Estimates from a network trained on simulations:

Au₃W/amorphous Al₂O₃
functional: ML-r2SCAN meta-GGA
remark: a learned potential made the glass; this method failed a lab check
effective work function (EWF): 4.7 eV

Pnma LaScO3(100) on Pbam PbZrO3(001)
functional: ML-r2SCAN+rVV10 with HSE06 band edges
VBO (LaScO₃ − PbZrO₃): -0.8 eV

Ga₃N₂O₂F₁₁ (space group C2/c)
functional: ML-r2SCAN+rVV10
estimated band gap: 3.3 eV

W2MoAl (space group P42/mmc)
functional: ML-r2SCAN meta-GGA
estimated band gap: 0.0 eV

a-(SiO₂)₀.₆₁₁(B₂O₃)₀.₂₇₈(P₂O₅)₀.₁₁₁
functional: ML-r2SCAN+rVV10
remark: a learned potential made the glass
ρ: 2.1 g cm⁻³

Cu₂MoSe₄ (space group P4̄2m)
functional: ML-r2SCAN+rVV10
bulk modulus K: 28 GPa

α-Tl(101̄0)/monoclinic MgV₂O₆(001)
functional: ML-r2SCAN+rVV10
remark: this method failed a lab check
work of separation: 0.4 J/m²

Ba₀.₅Sr₀.₅Zr₀.₅Ti₀.₅O₃/Ba₀.₅Ca₀.₅TiO₃ interface, (001) orientation, at the in-plane lattice constant of SrHf₀.₅Ti₀.₅O₃
functional: an ML model of a dielectric-dependent hybrid + SOC
remark: this method failed a lab check
CBO (Ba₀.₅Ca₀.₅TiO₃ − Ba₀.₅Sr₀.₅Zr₀.₅Ti₀.₅O₃): -0.6 eV

L21 GdPd₂In, (100) slab
functional: ML-r2SCAN meta-GGA
surface energy σ: 1.3 J/m²

NaHoS₂ (space group R3̄m)
functional: ML-HSE06 hybrid DFT
remark: 4f levels left out
estimated band gap: 3.2 eV

PbSnSe₂ (space group R3̄m)
functional: ML-HSE06 hybrid DFT
electronic contribution to the dielectric constant: 22

Zn₃O₄ (space group R3̄m)
functional: ML-r2SCAN+U+rVV10
heat of formation: -1.2 eV atom⁻¹